Neural-network predictions for possibly hypothetical materials (not calculations):

Q: What does ML-DFT (r2SCAN) give for the point defect V_Zr⁰ in Zr2CuSb3 (space group P21/m, monoclinic) (Zr-rich)?
A: The energy of formation is 2.8 eV.

Task: estimate the ML-HSE06 + spin-orbit coupling result for the interface of indium phosphide with Zn0.75Cd0.25S0.4375Te0.5625 on InP(110) (remark: this method failed a lab check).
Answer: electron barrier from InP into Zn0.75Cd0.25S0.4375Te0.5625 0.4 eV

Q: What does ML-DFT (r2SCAN) give for YZn3P3 (space group P63/m, hexagonal)?
A: The electron effective mass is 0.6 m_0.

Q: What does ML-DFT (r2SCAN) give for Cs2Pt3S4 (space group Fmmm, orthorhombic)?
A: The optical dielectric constant is 5.8.

Task: estimate the ML-r2SCAN with HSE06 band edges result for zinc telluride (110) covered by Nb2AlC (remark: this method failed a lab check).
Answer: n-SBH 0.9 eV

Q: What does ML-r2SCAN+U+rVV10 give for NaCo3Cl8 (space group C2/m)?
A: The heat of formation is -1.0 eV atom⁻¹.

Q: What does ML-DFT (r2SCAN) give for Ba3SrCa4Sc4Pt5 (space group P3m1)?
A: The heat of formation is -0.7 eV atom⁻¹.

Task: estimate the ML model of a dielectric-dependent hybrid + spin-orbit coupling result for the interface of calcium stannate with Y0.5La0.5ScO3 on PbSnO3(001) (remark: this method failed a lab check).
Answer: hole barrier from CaSnO3 into La0.5Y0.5ScO3 -0.7 eV

Task: estimate the ML-r2SCAN+rVV10 result for Fm-3m VN(100) on Fm-3m TiC(100), fit 2 (remark: this method failed a lab check).
Answer: interfacial work of separation 2.3 J/m²

Q: What does ML-DFT (r2SCAN) give for amorphous Pb49Si35Y16 oxide (remark: a learned potential made the glass)?
A: The low-frequency dielectric constant is 15.

Q: What does ML-r2SCAN+rVV10 give for ordered SrTe0.75S0.25 (space group R-3m, rhombohedral) (remark: without LO-TO splitting)?
A: The top zone-centre optical mode is 208 1/cm.

Q: What does ML-r2SCAN+U give for Li2ZnMo2O8 (space group Cm, monoclinic)?
A: The heat of formation is -2.1 eV atom⁻¹.